Estimated by a model fitted to DFT

Formula; Method; Remark; Work of separation [J m-2]
HgF2(111)/BaI2(001); ML-r2SCAN+rVV10; -; 0.84
Hf2Si(001)/Y2SiO5(10-1); ML-r2SCAN+rVV10; this method failed a lab check: work of separation; 1.81
Ti3Al(0001)/AcH2(111); ML-r2SCAN+rVV10; -; 2.22
YAg(110)/AlB2-type YSi2(10-10); ML-r2SCAN+rVV10; -; 2.16
PtSb(10-10)/VN(100); ML-r2SCAN+rVV10; -; 0.94
Fm-3m Co2MnAl(100) on C2/m Ni3Sn4(001); ML-r2SCAN+rVV10; -; 3.44
Sr(001) on a Sc-terminated ScB2(0001) substrate; ML-r2SCAN+rVV10; this method has passed no lab check, and failed one on pairs that react; 1.28
Pd3Te2(010)/Ba2OTe(001); ML-r2SCAN+rVV10; this method failed a lab check: work of separation; 0.72
Fe4N(111)/CoPt(100); ML-r2SCAN+rVV10; -; 4.86
LaZn5(11-21)/W5Si3(100); ML-r2SCAN+rVV10; -; 2.54
LaSn3(110)/RbErO2(10-14); ML-r2SCAN+rVV10; this method failed a lab check: work of separation; 0.83
Im-3m Li(110) on Fm-3m MgO(100); ML-r2SCAN+rVV10; this method failed a lab check: work of separation; 0.77
TiO(201)/orthorhombic CsPbBr3(010); ML-r2SCAN+rVV10; this method failed a lab check: work of separation; 1.32
SrH2(100)/MoO3(100); ML-r2SCAN+rVV10; -; 1.39
P21/c MoO2(10-1) on Pnma PtGe(001); ML-r2SCAN+rVV10; -; 0.96
TiSb2(101)/PbTe(110); ML-r2SCAN+rVV10; this method failed a lab check: work of separation; 0.91